Surrogate-model predictions for real and hypothetical materials:

formula; theory; remark; work of separation [J/m²]
ScAl3N4(010) [wurtzite (11-20)] on a ZnTe(110) substrate; ML-r2SCAN+rVV10; this method failed a lab check; 0.6
Fe(110) on a Rb2HgO2(001) substrate; ML-r2SCAN+rVV10; this method failed a lab check; 0.4
P21/c ZnAs2(100) on P-4m2 HgCdTe2(001) [zincblende (100)]; ML-r2SCAN+rVV10; this method failed a lab check; 0.4
La2O2S(0001) on a TiC(100) substrate; ML-r2SCAN+rVV10; this method failed a lab check; 1.2
P(010) on a Ta2O5(100) substrate; ML-r2SCAN+rVV10; this method failed a lab check; 0.3
Fm-3m PbS(110) on R-3m CuCrO2(1-102), fit 2; ML-r2SCAN+rVV10; this method failed a lab check; 0.8
Th(111) on a TaRu(110) substrate, coincidence cell 3; ML-r2SCAN+rVV10; this method failed a lab check; 3.7
Sr2NBr(10-14) on a PbF2(110) substrate; ML-r2SCAN+rVV10; this method failed a lab check; 0.9
Ta5Ge3(101) on a MgO(100) substrate; ML-r2SCAN+rVV10; this method failed a lab check; 1.2
ScS(100) on a MgAl2C2(0001) substrate; ML-r2SCAN+rVV10; this method failed a lab check; 0.8
Fm-3m Co2FeSi(110) on P6/mmm LaZn5(10-10); ML-r2SCAN+rVV10; this method failed a lab check; 3.1
BaO2(001) on a Sb2TeSe2(0001) substrate; ML-r2SCAN+rVV10; this method failed a lab check; 0.3
VRh3(100) on a Ca3BN3(110) substrate; ML-r2SCAN+rVV10; this method failed a lab check; 2.1
In(001) on a Pd3B(010) substrate; ML-r2SCAN+rVV10; this method failed a lab check; 2.8
hexagonal BN(0001) on a CaSnF6(01-12) substrate; ML-r2SCAN+rVV10; this method failed a lab check; 0.2
LaS(100) on a CaS(100) substrate; ML-r2SCAN+rVV10; this method failed a lab check; 0.7
Cmcm TiSi2(010) on Fm-3m Cu(100), fit 4; ML-r2SCAN+rVV10; this method failed a lab check; 3.3
NbGe2(0001) on an YTaO4(001) substrate; ML-r2SCAN+rVV10; this method failed a lab check; 1.2
Al(111) on a Sr3SnO(110) substrate; ML-r2SCAN+rVV10; this method failed a lab check; 0.9
Cmc21 Si2N2O(110) on I4/mmm TaNi2(110); ML-r2SCAN+rVV10; this method failed a lab check; 2.7
PbZrO3(100) on a Bi2TeO6(010) substrate; ML-r2SCAN+rVV10; this method failed a lab check; 1.0
YAg(110) on a Si(100) substrate; ML-r2SCAN+rVV10; this method failed a lab check; 2.5
Pm-3m YMg(110) on Fm-3m Mg2Si(110); ML-r2SCAN+rVV10; this method failed a lab check; 2.0
Cu(111) on a LaMg3(110) substrate; ML-r2SCAN+rVV10; this method failed a lab check; 2.6